The accepted ML-estimated volume resistivity of Y2CoTe10 is 25389 μΩ·cm. The ML-estimated band gap E_g of Ti0.92Se0.08I4O12 (room temperature) is 3.6 eV.